| crystal | theory | remark | n-type Schottky barrier [eV] |
|---|---|---|---|
| RuSb/3C-SiC(110) | ML-r²SCAN with HSE06 band edges | this method failed a lab check | 0.59 |